# Learned estimates of DFT results for real and hypothetical materials (not simulated directly)

Calculations on the YAlₓIn₁₋ₓO₃ (x = 0.25)/Sr₀.₅Pb₀.₅Sn₀.₅Ge₀.₅O₃ heterojunction, strained to PbSnO₃ (001) with an ML model of a dielectric-dependent hybrid with spin–orbit coupling (remark: this method failed a lab check) yield a hole barrier from the first layer into the second of -0.38 eV. Calculations on Hf₅Ni₂Te₈Se₃O (No. 166) with ML-DFT-HSE06 yield a predicted band gap of 0.00 eV. With ML-DFT-r2SCAN, we obtain for Li3Ni4Sn3RuRh (Pnma) a predicted band gap of 0.00 eV. Calculations on Ba3MnW2O9 (C2) with ML-r²SCAN+U and HSE06 yield an electronic permittivity of 5.04. Calculations on Co on Mg's site in MgCdTe2 (I-42d) (in the growth that favours it most) with ML-r²SCAN+rVV10 with HSE06 band edges (remark: further charges may be stable) yield a formation energy with Fermi level in mid gap of 0.49 eV. Calculations on the cubic HfO₂(110)/SnSe(010) (Cmcm) interface, fit 2 with ML-r²SCAN+rVV10 with HSE06 band edges yield a valence offset (film less substrate) of -3.03 eV. Calculations on Ba₂Sc₂Ag₂P₂S₁₁ (No. 9) (300 K) with ML-r²SCAN+rVV10 yield an isotopically pure lattice thermal conductivity of 0.62 W/(m K). With ML-r²SCAN+rVV10, we obtain for Sb₂Te₂Se (No. 62) a hole mass of 0.250 m_e. With ML-DFT-r2SCAN, we obtain for Ca21Y2ZnPb7S32 (P1) a formation energy of -1.97 eV/atom. Calculations on a film of Cd on AlGaAs₂(001) with ML-DFT-r2SCAN yield an interface energy of 0.59 J/m². With ML-r²SCAN+rVV10, we obtain for Rb₃Sb₆As₄S₁₅ (No. 129) (remark: without LO-TO splitting) a highest zone-center phonon frequency of 402 cm-1. With ML-DFT-r2SCAN, we obtain for a (1 0 3) slab of RuCo₂Zn₃ (No. 123) an adsorption energy of H2O by r2SCAN of -0.53 eV. Calculations on the Pd(001)–ε-TaN-type TaN(112̄0) interface with ML-r²SCAN+rVV10 (remark: this method failed a lab check) yield a work of separation of 2.69 J/m². Calculations on a (1 0 1) slab of LaNiC₂ (No. 62) with ML-DFT-r2SCAN yield a work function of 2.09 eV. Calculations on the Mg(0001)–WSi₂(001) interface with ML-r²SCAN+rVV10 (remark: this method failed a lab check) yield a work of separation of 2.16 J/m². With ML-DFT-r2SCAN, we obtain for TmIrAl (No. 62) a bulk modulus of 138 GPa. Calculations on Sb migration by the interstitial mechanism in Sb2S3 (R-3m) (charge: 3, path: the easiest) with ML-r²SCAN+rVV10 on a learned potential's paths yield a migration barrier of 0.61 eV. Calculations on the AlₓGa₁₋ₓSb (x = 0.5625)/In₀.₁₂₅Al₀.₃₁₂₅Ga₀.₅₆₂₅Sb heterojunction, strained to GaSb (001) with ML-HSE06 with spin–orbit coupling (remark: this method failed a lab check) yield a hole barrier from the first layer into the second of -0.16 eV. With ML-DFT-r2SCAN, we obtain for Sm3O3S (R3) a mean electron effective mass of 0.92 m_e. With ML-HSE06 with spin–orbit coupling, we obtain for the Si₁₋ₓGeₓ (x = 0.1875)/AlAs heterojunction, strained to Si₀.₄₃₇₅Ge₀.₅₆₂₅ (001) (remark: this method failed a lab check) a hole barrier from the first layer into the second of 0.43 eV. Calculations on Hf₁₅ThTe₂S₆ (No. 69) with ML-optB86b-vdW yield a formation energy of -0.96 eV/atom. With ML-DFT-r2SCAN, we obtain for the (001) surface of Bi4CdO8 (P-1) (from the bulk band edges) an ionization energy of 4.87 eV. Calculations on amorphous Ga₂O₃-SnO₂ (molar ratio 38.9:61.1) with ML-DFT-r2SCAN (remark: a learned potential made the glass) yield a static dielectric constant of 13.2. Calculations on a (0 0 1) slab of MnCo₄SiBe₂ (No. 140) with ML-RPBE yield an adsorption energy of S by RPBE of -2.41 eV.